Surrogate-model predictions

film of NiSi (001) (Pnma) on HoTl (100) (Pm-3m) by ML-r2SCAN+rVV10 => ideal work of separation 3.38 J/m²
Fm-3m ZrC(100) on C2/m TaSb2(20-1) by ML-r2SCAN+rVV10 => ideal work of separation 1.05 J/m²
Pm-3m YbPd(110) on I-42d CuGaS2(101) by ML-r2SCAN+rVV10 (remark: this method failed a lab check: work of separation) => ideal work of separation 2.04 J/m²
film of Ti2Se (110) (Pnnm) on Mo (110) (Im-3m) by ML-r2SCAN+rVV10 => ideal work of separation 3.65 J/m²
Pn-3m Cu2O(110) on R-3m KBiS2(10-14) by ML-r2SCAN+rVV10 => ideal work of separation 1.34 J/m²
film of IrO2 (100) (P42/mnm) on Sb2Te3 (0001) (R-3m) by ML-r2SCAN+rVV10 (remark: this method failed a lab check: work of separation) => ideal work of separation 0.73 J/m²
P63/mmc Ti(0001) on P-3m1 ZrTe2(0001) by ML-r2SCAN+rVV10 => ideal work of separation 1.96 J/m²
film of BaNbO3 (100) (Pm-3m) on AgScO2 (01-12) (R-3m) by ML-r2SCAN+rVV10 (remark: this method failed a lab check: work of separation) => ideal work of separation 1.37 J/m²
film of Ta (110) (Im-3m) on CaTiSiO5 (100) (P21/c) by ML-r2SCAN+rVV10 (remark: this method failed a lab check: work of separation) => ideal work of separation 2.17 J/m²
film of Mo3B2 (110) (P4/mbm) on KHoS2 (10-14) (R-3m) by ML-r2SCAN+rVV10 (remark: this method failed a lab check: work of separation) => ideal work of separation 1.76 J/m²
Cc Cu2SiS3(010) on Fm-3m Cs2SnCl6(110) by ML-r2SCAN+rVV10 => ideal work of separation 0.37 J/m²
film of LaAlO3 (10-14) (R-3c) on Sr3BiN (110) (Pm-3m) by ML-r2SCAN+rVV10 => ideal work of separation 1.03 J/m²
film of ZrO2 (001) (P42/nmc) on InTaO4 (110) (P2/c) by ML-r2SCAN+rVV10 => ideal work of separation 1.48 J/m²
film of LaZn (110) (Pm-3m) on NbC (100) (Fm-3m) by ML-r2SCAN+rVV10 => ideal work of separation 2.25 J/m²
film of Tc (0001) (P63/mmc) on Ni (111) (Fm-3m) by ML-r2SCAN+rVV10 => ideal work of separation 4.8 J/m²
Cmcm Pd3Te2(010) on Pm-3m CsBr(100) by ML-r2SCAN+rVV10 (remark: this method failed a lab check: work of separation) => ideal work of separation 0.41 J/m²
film of BaAgP (10-10) (P63/mmc) on CdTe (110) (F-43m) by ML-r2SCAN+rVV10 => ideal work of separation 0.55 J/m²
P-6m2 WN(0001) on Fm-3m SrTe(100) by ML-r2SCAN+rVV10 (remark: this method failed a lab check: work of separation) => ideal work of separation 1.66 J/m²
film of LaRh (010) (Cmcm) on Cu6Sn5 (100) (C2/c) by ML-r2SCAN+rVV10 => ideal work of separation 1.87 J/m²
film of LaZn (110) (Pm-3m) on Zr5Te4 (100) (I4/m) by ML-r2SCAN+rVV10 => ideal work of separation 1.13 J/m²
P6/mmm TiB2(0001) on I-42d CuInS2(101) by ML-r2SCAN+rVV10 (remark: this method failed a lab check: work of separation) => ideal work of separation 3.73 J/m²
film of ZnAl2Se4 (100) (I-4) on SrO (100) (Fm-3m) by ML-r2SCAN+rVV10 => ideal work of separation 0.26 J/m²
film of MgSiAs2 (101) (I-42d) on KAuO2 (010) (Pmmm) by ML-r2SCAN+rVV10 => ideal work of separation 0.48 J/m²
film of NbAu2 (11-20) (P6/mmm) on WC (11-20) (P-6m2) by ML-r2SCAN+rVV10 => ideal work of separation 4.36 J/m²
I41md TaAs(101) on Pm-3m TiRu(100) by ML-r2SCAN+rVV10 => ideal work of separation 4.14 J/m²
film of Ca3SiO (100) (Pnma) on SrGa4O7 (001) (C2/c) by ML-r2SCAN+rVV10 => ideal work of separation 2.17 J/m²
P42/mnm MoO2(001) on Pm-3m ErMg(100) by ML-r2SCAN+rVV10 => ideal work of separation 3.93 J/m²
film of Mo5Si3 (110) (I4/mcm) on RbHoO2 (10-14) (R-3m) by ML-r2SCAN+rVV10 (remark: this method failed a lab check: work of separation) => ideal work of separation 1.33 J/m²
film of PdCoO2 (0001) (R-3m) on Mg2V2O7 (001) (P-1) by ML-r2SCAN+rVV10 (remark: this method failed a lab check: work of separation) => ideal work of separation 1.81 J/m²
Ag (111) on a ZnF2 (110) substrate by ML-r2SCAN+rVV10 (remark: this method failed a lab check: a work of adhesion's change between two substrates) => ideal work of separation 0.59 J/m²
film of Ru (0001) (P63/mmc) on TiO2 (101) (P42/mnm) by ML-r2SCAN+rVV10 (remark: this method failed a lab check: work of separation) => ideal work of separation 1.77 J/m²
film of NbSi2 (10-11) (P6222) on TmMg (100) (Pm-3m) by ML-r2SCAN+rVV10 => ideal work of separation 3.34 J/m²